Values estimated by a neural network (not simulated directly):

ML-r2SCAN+rVV10 run on monolayer SnS on Ti3C2Cl2 finished: unrelaxed work of separation = 0.25 J/m²
ML-r2SCAN+rVV10 run on 1L GaS supported on Ag(110) finished: unrelaxed work of separation = 0.50 J/m²
ML-r2SCAN+rVV10 run on monolayer SnS on Sc(0001) finished: unrelaxed work of separation = 4.67 J/m²
ML-r2SCAN+rVV10 run on 1L GaTe supported on AuAl₂(111) finished: unrelaxed work of separation = 0.44 J/m²
ML-r2SCAN+rVV10 run on 1L PtS₂ supported on Co(101̄0) finished: unrelaxed work of separation = 2.06 J/m²
ML-r2SCAN+rVV10 run on 1L MoTe₂ supported on HfSiS finished: unrelaxed work of separation = 0.32 J/m²
ML-r2SCAN+rVV10 run on 1L phosphorene supported on graphite finished: unrelaxed work of separation = 0.34 J/m²
ML-r2SCAN+rVV10 run on 1L PtS₂ supported on Ir(111) finished: unrelaxed work of separation = 1.78 J/m²
ML-r2SCAN+rVV10 run on monolayer ZrS2 on TiTe2 finished: unrelaxed work of separation = 0.26 J/m²
ML-r2SCAN+rVV10 run on 1L MoSSe (Se side down) supported on Pb(100) finished: unrelaxed work of separation = 0.38 J/m²
ML-r2SCAN+rVV10 run on 1L PtSe₂ supported on In(001) finished: unrelaxed work of separation = 0.51 J/m²
ML-r2SCAN+rVV10 run on 1L BiOCl supported on HfSiS finished: unrelaxed work of separation = 0.23 J/m²
ML-r2SCAN+rVV10 run on 1L PbI₂ supported on Rh(110) finished: unrelaxed work of separation = 1.74 J/m²
ML-r2SCAN+rVV10 run on 1L MoSSe (S side down) supported on Mo(111) finished: unrelaxed work of separation = 2.41 J/m²
ML-r2SCAN+rVV10 run on 1L WS₂ supported on Nb(100) finished: unrelaxed work of separation = 2.01 J/m²
ML-r2SCAN+rVV10 run on monolayer PtTe2 on NiSi2(111) finished: unrelaxed work of separation = 0.76 J/m²
ML-r2SCAN+rVV10 run on 1L WS₂ supported on Rh(111) finished: unrelaxed work of separation = 1.45 J/m²
ML-r2SCAN+rVV10 run on monolayer WSSe (Se side down) on NbSe2 finished: unrelaxed work of separation = 0.32 J/m²
ML-r2SCAN+rVV10 run on 1L PtS₂ supported on PdTe₂ finished: unrelaxed work of separation = 0.27 J/m²
ML-r2SCAN+rVV10 run on 1L MoSe₂ supported on Mg(0001) finished: unrelaxed work of separation = 0.50 J/m²
ML-r2SCAN+rVV10 run on 1L WS₂ supported on Mg(0001) finished: unrelaxed work of separation = 0.46 J/m²
ML-r2SCAN+rVV10 run on monolayer ZrS3 on Mg(0001) finished: unrelaxed work of separation = 2.63 J/m²
ML-r2SCAN+rVV10 run on monolayer SnS2 on VN(100) finished: unrelaxed work of separation = 0.86 J/m²
ML-r2SCAN+rVV10 run on monolayer PbI2 on graphite finished: unrelaxed work of separation = 0.21 J/m²